ML estimates for real and hypothetical materials (not simulated directly)

When Pmmn CuTe(001) on top of R-3m B6As(10-11) is calculated with ML-r2SCAN+rVV10 (remark: this method failed a lab check), the work of separation W_sep is 0.77 J/m². When I-42d AgInTe2(001) on top of F-43m InP(100) is calculated with ML-r2SCAN+rVV10 (remark: this method failed a lab check), the work of separation W_sep is 1.92 J/m². We ran ML-r2SCAN+rVV10 on Pnma TiSi(001) on top of P4/mbm YB4(001) (remark: this method failed a lab check) and found that its work of separation W_sep is 3.24 J/m². When P6/mmm ThNi2(10-11) on top of P6_3mc AlN(10-10) is calculated with ML-r2SCAN+rVV10 (remark: this method failed a lab check), the work of separation W_sep is 2.57 J/m². When Immm CsO(010) on top of P-31m SrSb2O6(10-12) is calculated with ML-r2SCAN+rVV10 (remark: this method failed a lab check), the work of separation W_sep is 0.98 J/m². We ran ML-r2SCAN+rVV10 on P4_2/nmc HgI2(001) on top of Fm-3m PbS(100), coincidence cell 2 (remark: this method failed a lab check) and found that its work of separation W_sep is 0.25 J/m². When Im-3m Li(110) on top of Pm-3m ZrRu(100), coincidence cell 3 is calculated with ML-r2SCAN+rVV10 (remark: this method failed a lab check), the work of separation W_sep is 2.45 J/m². We ran ML-r2SCAN+rVV10 on Pnma TiB(001) on top of R-3m Y2C(0001) (remark: this method failed a lab check) and found that its work of separation W_sep is 2.82 J/m². When P-3m1 CaMg2Bi2(0001) on I41/amd ZrSiO4(100) is calculated with ML-r2SCAN+rVV10 (remark: this method failed a lab check), the work of separation W_sep is 0.84 J/m². We ran ML-r2SCAN+rVV10 on Pnma NiGe(101) on top of I4/mcm BaTe2(100) (remark: this method failed a lab check) and found that its work of separation W_sep is 1.31 J/m². We ran ML-r2SCAN+rVV10 on P21/c As2Se3(010) on Pm-3m BaSnO3(110) (remark: this method failed a lab check) and found that its work of separation W_sep is 0.54 J/m². We ran ML-r2SCAN+rVV10 on Pbcn CaNb2O6(100) on top of Fm-3m Cu(111) (remark: this method failed a lab check) and found that its work of separation W_sep is 0.64 J/m². We ran ML-r2SCAN+rVV10 on Fm-3m Pt(110) on top of Pm-3m K3AuO(100) (remark: this method failed a lab check) and found that its work of separation W_sep is 1.84 J/m². We ran ML-r2SCAN+rVV10 on P21/m TaSe3(10-1) on Ama2 Sr2SnS4(100) (remark: this method failed a lab check) and found that its work of separation W_sep is 0.31 J/m². We ran ML-r2SCAN+rVV10 on Fm-3m BaTe(100) on top of Cc Cu2GeSe3(010) (remark: this method failed a lab check) and found that its work of separation W_sep is 0.43 J/m². We ran ML-r2SCAN+rVV10 on F-43m BN(110) on Ibam Na3AgO2(001) (remark: this method failed a lab check) and found that its work of separation W_sep is 0.68 J/m². When Fm-3m RbI(110) on Fm-3m Li2S(110) is calculated with ML-r2SCAN+rVV10 (remark: this method failed a lab check), the work of separation W_sep is 0.27 J/m². We ran ML-r2SCAN+rVV10 on P6_3/mmc Ti3Al(0001) on top of I4_1/a BaWO4(001) (remark: this method failed a lab check) and found that its work of separation W_sep is 1.98 J/m². We ran ML-r2SCAN+rVV10 on Fm-3m Ag(110) on top of F-43m GaSb(110) (remark: this method failed a lab check) and found that its work of separation W_sep is 1.27 J/m². When P6_3/mmc WB2(0001) on top of P6_3/mmc Lu(0001) is calculated with ML-r2SCAN+rVV10 (remark: this method failed a lab check), the work of separation W_sep is 4.89 J/m². When C2/c Al2Ge2O7(11-1) on top of Pnma Sb2Se3(100) is calculated with ML-r2SCAN+rVV10 (remark: this method failed a lab check), the work of separation W_sep is 0.31 J/m². We ran ML-r2SCAN+rVV10 on P-3m1 Ag2F(10-10) on top of I-4 ZnIn2Se4(100) (remark: this method failed a lab check) and found that its work of separation W_sep is 0.85 J/m². We ran ML-r2SCAN+rVV10 on Fm-3m Ca(111) on top of P6_3/mmc Co(0001) (remark: this method failed a lab check) and found that its work of separation W_sep is 2.48 J/m². When Fm-3m CaO(100) on top of Cmcm YGe3(010) is calculated with ML-r2SCAN+rVV10 (remark: this method failed a lab check), the work of separation W_sep is 1.21 J/m².